Estimates from a network trained on simulations for materials that may not exist (not first-principles results).

| formula | functional | remark | n-type Schottky barrier height [eV] |
|---|---|---|---|
| Ti5Sn3/GaP (100) | ML-r²SCAN with HSE06 band edges | this method failed a lab check | 1.12 |
| NbIr on InGaAs2(001) | ML-r²SCAN with HSE06 band edges | this method failed a lab check | -0.09 |
| TaRu/ZnTe (110) | ML-r²SCAN with HSE06 band edges | this method failed a lab check | 0.93 |
| Yb/c-BN (001) | ML-r²SCAN with HSE06 band edges | this method failed a lab check | 3.42 |
| TiCu2Al/AlP (001) | ML-r²SCAN with HSE06 band edges | this method failed a lab check | 0.50 |
| MoSi2/O-terminated diamond (110) | ML-r²SCAN with HSE06 band edges | this method failed a lab check | 3.09 |
| Pt7Cu/Si (111) | ML-r²SCAN with HSE06 band edges | this method failed a lab check | 0.66 |
| Zr/BP (110) | ML-r²SCAN with HSE06 band edges | this method failed a lab check | 1.16 |
| VGe2/β-Ga2O3 (100) | ML-r²SCAN with HSE06 band edges | this method failed a lab check | 0.61 |
| ZrIr2/InAlP2 (001) | ML-r²SCAN with HSE06 band edges | this method failed a lab check | 0.90 |
| Gd3Si5/AlN (000-1) | ML-r²SCAN with HSE06 band edges | this method failed a lab check; 4f levels left out | 2.46 |
| WIr3/Si (110) | ML-r²SCAN with HSE06 band edges | this method failed a lab check | 0.60 |
| InP3/Ge (100) | ML-r²SCAN with HSE06 band edges | this method failed a lab check | 0.44 |
| RhGe/4H-SiC (000-1) | ML-r²SCAN with HSE06 band edges | this method failed a lab check | 1.29 |
| Ni2Ga3/H-terminated diamond (110) | ML-r²SCAN with HSE06 band edges | this method failed a lab check | 4.91 |
| Lu5Si3 on InGaP2(110) | ML-r²SCAN with HSE06 band edges | this method failed a lab check | 0.70 |
| ScGa2 on InGaP2(001) | ML-r²SCAN with HSE06 band edges | this method failed a lab check | 0.65 |
| LaPt2 on GaN(0001) | ML-r²SCAN with HSE06 band edges | this method failed a lab check | 1.08 |
| Zr3Au/Si (111), with segregated Cl | ML-r²SCAN with HSE06 band edges | this method failed a lab check | 0.34 |
| TiCu/Si (100), with segregated S | ML-r²SCAN with HSE06 band edges | this method failed a lab check | 0.33 |
| Ni2Ga3/Si (110) | ML-r²SCAN with HSE06 band edges | this method failed a lab check | 0.52 |
| ScPd on 4H-SiC(000-1) | ML-r²SCAN with HSE06 band edges | this method failed a lab check | 1.74 |
| TiCu on AlGaSb2(110) | ML-r²SCAN with HSE06 band edges | this method failed a lab check | 0.31 |
| Nb3Rh/GaAs (100) | ML-r²SCAN with HSE06 band edges | this method failed a lab check | 0.60 |